Learned estimates of DFT results for materials that may not exist (not simulated directly):

At the ML-r2SCAN+rVV10 level, AsBSi2 in Pna21 shows a r2SCAN-BTE orientationally averaged lattice thermal conductivity at 300 K in the isotopically pure limit of 87 W/mK.
At the ML-r²SCAN level, Bi6Li6O20TiV2 in C2 shows a r2SCAN-BTE orientationally averaged lattice thermal conductivity at 300 K in the isotopically pure limit of 1.14 W/mK.
At the ML-r²SCAN level, C6H20N2S6 in P2/c (temperature: 300) shows a r2SCAN-BTE orientationally averaged lattice thermal conductivity at 300 K in the isotopically pure limit of 1.16 W/mK.
According to ML-r²SCAN, Cr5Gd3N2Nb3O16 in C2 (evaluated at temperature T = 300 K) has a kL (no isotope scattering) of 5.2 W/mK.
At the ML-r²SCAN level, AlCuS4Zn2 in I-42m (evaluated at temperature T = 300 K) shows a kL (no isotope scattering) of 12.1 W/mK.
According to ML-r2SCAN+rVV10, Cs7Pd6SCl17 in Pnma (temperature: 300) has a r2SCAN-BTE orientationally averaged lattice thermal conductivity at 300 K in the isotopically pure limit of 0.36 W/mK.
At the ML-r2SCAN+rVV10 level, GaSSbZn in R3m (evaluated at temperature T = 300 K) shows a kL (no isotope scattering) of 11.4 W/mK.
According to ML-r²SCAN, CdKMn5S7 in P-1 (evaluated at temperature T = 300 K) has a kL (no isotope scattering) of 1.08 W/mK.
According to ML-r2SCAN+rVV10, Br4I2Na2Pd in I4/mmm (evaluated at temperature T = 300 K) has a kL (no isotope scattering) of 0.60 W/mK.
At the ML-r2SCAN+rVV10 level, BeSiP2 in P63/m (temperature: 300) shows a r2SCAN-BTE orientationally averaged lattice thermal conductivity at 300 K in the isotopically pure limit of 92 W/mK.
At the ML-r2SCAN+U level, AlC2O6Sb in R-3 (evaluated at temperature T = 300 K) shows a kL (no isotope scattering) of 4.9 W/mK.
At the ML-r2SCAN+rVV10 level, ErSe3Tl3 in I-4 shows a r2SCAN-BTE orientationally averaged lattice thermal conductivity at 300 K in the isotopically pure limit of 0.52 W/mK.
According to ML-r²SCAN, As3O13Sr5 in P63/m (temperature: 300) has a r2SCAN-BTE orientationally averaged lattice thermal conductivity at 300 K in the isotopically pure limit of 1.11 W/mK.
According to ML-r²SCAN, BaBiO3 in P21/c (temperature: 300) has a r2SCAN-BTE orientationally averaged lattice thermal conductivity at 300 K in the isotopically pure limit of 1.19 W/mK.
According to ML-r²SCAN, AgCuS4 in P2/c (evaluated at temperature T = 300 K) has a kL (no isotope scattering) of 1.72 W/mK.
According to ML-r2SCAN+U, FeBO3 in R-3c (at 300 K) has a kL (no isotope scattering) of 17.3 W/mK.